Formula & Symmetry & Case & Method & Remark & Result \\
\hline
Ti5S & Cmcm & - & ML-r²SCAN+rVV10 & without LO-TO splitting & highest-frequency Γ mode without LO–TO splitting 389 cm^-1 \\
AgHg$_2$InS$_4$ & Pmn2$_1$ & - & ML-G0W0 with spin-orbit coupling & - & estimated E$_g$ 0.92 eV \\
(0001)-oriented CaZn$_2$HgO$_4$ surface & R3 & from the bulk band edges & ML-r²SCAN+rVV10 & - & valence band maximum below the vacuum level 5.13 eV \\
(100)-oriented BaHfS$_6$ surface & Fm-3m & - & ML-r2SCAN & - & surface energy 0.21 J m-2 \\